These calculated values have been blurred a little, so none is exact

monoclinic HfO2 (P2_1/c, No. 14), Ba_Hf-W_Hf associate by approximate HSE (remark: the host may rearrange around Ba_Hf–W_Hf(+3); the host may rearrange around Ba_Hf(+1); a lower state of Ba_Hf(+1) may be missing) → association energy for Ba_Hf^{•} + W_Hf^{••} -> (Ba_Hf-W_Hf)^{•••} (isolated defects minus complex) -0.56 eV